Estimated by a model fitted to DFT

surrogate r2SCAN+rVV10 run on silver zinc tin sulfide (001)/iron disulfide (100) interface finished: work of separation W_sep = 0.7 J m⁻²
surrogate r2SCAN+rVV10 run on Fm-3m LaN(100) on P4/nmm PbClF(001) finished: work of separation W_sep = 0.4 J m⁻²
surrogate r2SCAN+rVV10 run on zirconium ditelluride (0001)/Li2PdO2(001) interface (remark: this method failed a lab check: work of separation) finished: work of separation W_sep = 0.3 J m⁻²
surrogate r2SCAN+rVV10 run on terbium arsenide (100)/AuZn(100) interface finished: work of separation W_sep = 1.5 J m⁻²
surrogate r2SCAN+rVV10 run on scandium monosilicide (010)/LaCuO3(11-20) interface finished: work of separation W_sep = 4.1 J m⁻²
surrogate r2SCAN+rVV10 run on LiPb(01-12)/ThRh3(100) interface finished: work of separation W_sep = 3.3 J m⁻²
surrogate r2SCAN+rVV10 run on strontium(10-10)/RbHoSe2(0001) interface (remark: this method failed a lab check: work of separation) finished: work of separation W_sep = 0.8 J m⁻²
surrogate r2SCAN+rVV10 run on pentamolybdenum trisilicide (100)/CaAg(111) interface finished: work of separation W_sep = 2.3 J m⁻²
surrogate r2SCAN+rVV10 run on I41md NbP(001) on P-3m1 SrMg2Bi2(10-11) (remark: this method failed a lab check: work of separation) finished: work of separation W_sep = 1.9 J m⁻²
surrogate r2SCAN+rVV10 run on Fm-3m Cu(110) on R3m GeTe(11-20) (remark: this method failed a lab check: work of separation) finished: work of separation W_sep = 1.9 J m⁻²
surrogate r2SCAN+rVV10 run on rubidium auride (110)/Th2N2Te(103) interface finished: work of separation W_sep = 0.7 J m⁻²
surrogate r2SCAN+rVV10 run on cesium auride (110)/ferroelectric orthorhombic hafnium oxide (110) interface finished: work of separation W_sep = 0.9 J m⁻²
surrogate r2SCAN+rVV10 run on Ta2Te3(20-1)/SrZn2P2(0001) interface (remark: this method failed a lab check: work of separation) finished: work of separation W_sep = 0.4 J m⁻²
surrogate r2SCAN+rVV10 run on iron palladium (001)/Pd7Se4(010) interface finished: work of separation W_sep = 3.2 J m⁻²
surrogate r2SCAN+rVV10 run on scandium oxide (100)/Ca4Bi2O(001) interface finished: work of separation W_sep = 0.9 J m⁻²
surrogate r2SCAN+rVV10 run on calcium titanate (001)/cubic gallium nitride (110) interface finished: work of separation W_sep = 1.7 J m⁻²
surrogate r2SCAN+rVV10 run on tantalum digermanide (10-10)/hexagonal boron nitride (0001) interface (remark: this method failed a lab check: work of separation) finished: work of separation W_sep = 0.7 J m⁻²
surrogate r2SCAN+rVV10 run on R-3m SrCN2(01-12) on Pca21 CoAsS(120) finished: work of separation W_sep = 0.6 J m⁻²
surrogate r2SCAN+rVV10 run on Fm-3m Cu(111) on Pm-3m VTc(100) finished: work of separation W_sep = 3.7 J m⁻²
surrogate r2SCAN+rVV10 run on Im-3m Li(110) on Fm-3m DyH2(111) finished: work of separation W_sep = 1 J m⁻²
surrogate r2SCAN+rVV10 run on LuMg(110)/tin dioxide (100) interface (remark: this method failed a lab check: work of separation) finished: work of separation W_sep = 5.3 J m⁻²
surrogate r2SCAN+rVV10 run on film of gallium(010) on magnesium titanate (0001) (remark: this method failed a lab check: a work of adhesion's change between two substrates) finished: work of separation W_sep = 0.7 J m⁻²
surrogate r2SCAN+rVV10 run on Pd4Se(100)/Hf5Ge3(10-10) interface finished: work of separation W_sep = 4.8 J m⁻²
surrogate r2SCAN+rVV10 run on La(111) on SiC(11−20) (4H structure) (remark: this method failed its lab check) finished: work of separation W_sep = 2.9 J m⁻²
surrogate r2SCAN+rVV10 run on indium nitride (11-20)/thorium dioxide (110) interface finished: work of separation W_sep = 1.1 J m⁻²
surrogate r2SCAN+rVV10 run on zirconium disilicide (001)/molybdenum diboride (10-11) interface finished: work of separation W_sep = 3.7 J m⁻²
surrogate r2SCAN+rVV10 run on P63/mmc Co(10-10) on Pnma Ru4Si3(001) finished: work of separation W_sep = 4.8 J m⁻²
surrogate r2SCAN+rVV10 run on aluminum(100)/magnesium aluminate (110) interface (remark: this method failed a lab check: work of separation) finished: work of separation W_sep = 1.2 J m⁻²
surrogate r2SCAN+rVV10 run on Ti5Al2C3(0001)/yttrium dodecaboride (110) interface finished: work of separation W_sep = 5.5 J m⁻²
surrogate r2SCAN+rVV10 run on Zr5Si3(10-10)/titanium diantimonide (101) interface finished: work of separation W_sep = 2.9 J m⁻²
surrogate r2SCAN+rVV10 run on α-W(110)/barium sulfide (100) interface (remark: this method failed a lab check: work of separation) finished: work of separation W_sep = 1.2 J m⁻²
surrogate r2SCAN+rVV10 run on BaAg5(11-21)/trinickel silicide (100) interface finished: work of separation W_sep = 2.7 J m⁻²